Surrogate-model predictions for real and hypothetical materials (not first-principles results):

| compound | symmetry | case | functional | result |
|---|---|---|---|---|
| orthorhombic BaSrCdP2 | Cmc21, no. 36 | - | ML-r²SCAN+rVV10 and r²SCAN | highest infrared-active longitudinal optical mode frequency 290 cm^-1 |
| Cu3Sb7O3F15 | Immm | - | ML-DFT-r2SCAN | magnetic energy difference ΔE = E_other − EFM (lowest-energy other order) -1 meV per magnetic atom |
| tetragonal LaY2Co2B2N3 | I4/mmm, no. 139 | - | ML-DFT-r2SCAN | spectral reflectance R(λ) at 550 nm 38.8 % |
| Mg3Sb2O8 | Cmce | - | ML-DFT-r2SCAN | IR intensity of the most intense mode 1043 km/mol |
| hexagonal WMoSe2O2 | P-6m2, no. 187 | - | ML-r²SCAN+rVV10 shifted to the HSE06 gap | birefringence at a wavelength of 589 nm 1.27 |
| triclinic NiPGe2O7 | P-1, no. 2 | T/K = 300 | ML-r²SCAN+U | κph ∥ c 3.45 W/m·K |
| tetragonal Hf2YTl | P4/mmm, no. 123 | - | ML-DFT-r2SCAN | real part of the dielectric constant at a wavelength of 633 nm -5.6 |
| GeSiAs2 | Pm | - | ML-DFT-r2SCAN | refractive index n 3.13 |
| tetragonal SrLa9Y2 | P4/mmm, no. 123 | - | ML-DFT-r2SCAN | cell volume per atom 38.4 Å³/atom |
| KCuTc3GeAs4 | I-42d | - | ML-DFT-r2SCAN | estimated E_gap with SO coupling 0.01 eV |
| orthorhombic PtCuSb | Cmce, no. 64 | - | ML-DFT-r2SCAN | DOS at the Fermi level 0.343 per eV per atom |
| Ba2PdBi | Amm2 | - | ML-DFT-r2SCAN | absorptive part of the interband relative permittivity at 1.25 eV 8.6 |
| Pnma NdScO3(001) on F-43m GaAs(110) | - | - | ML-r²SCAN+rVV10 | smallest cross-interface atomic separation 1.93 angstrom |
| monoclinic BaYMo2C3 | Cm, no. 8 | - | ML-DFT-r2SCAN | absorptive part of the interband relative permittivity at 1.25 eV 18.4 |
| rhombohedral CdGa4As4Se | R3m, no. 160 | T/K = 300 | ML-DFT-r2SCAN | median heat-carrier lifetime 27.9 ps |
| cubic Rb8SnP4 | Fd-3m, no. 227 | - | ML-DFT-r2SCAN | vibrational contribution to the free energy at 298 K -63 meV atom⁻¹ |
| NiAg2Zn6 | P-3m1 | - | ML-DFT-r2SCAN | Young's modulus E 87 GPa |
| tetragonal Sr2Au4Ga3Mg | P-4m2, no. 115 | - | ML-DFT-r2SCAN | spin-orbit-corrected cohesive energy E_coh 3.45 eV atom⁻¹ |
| tetragonal La2TiNi4Sb4Se | P-4m2, no. 115 | - | ML-DFT-r2SCAN | perceptual lightness L* 73.2 |
| Na2HfMg3ZnS7 | C2/c | - | ML-B3LYP | net spin moment 0.000 μB per atom |
| triclinic Sr2CaLa4Y2O12 | P-1, no. 2 | T/K = 300 | ML-r²SCAN+rVV10 | median free path of the heat carriers 42 nm |
| triclinic K4CaP14 | P1, no. 1 | - | ML-r²SCAN with spin–orbit coupling | valence-band spin-splitting constant 0.0716 eV Å |
| tetragonal Tl2GeS | I-42d, no. 122 | (100) face | ML-r²SCAN+rVV10 | estimated Eg(surface) 0.14 eV |
| trigonal Na3InBr6 | P-31c, no. 163 | - | ML-r²SCAN+rVV10 shifted to the HSE06 gap | birefringence at a wavelength of 589 nm 0.0068 |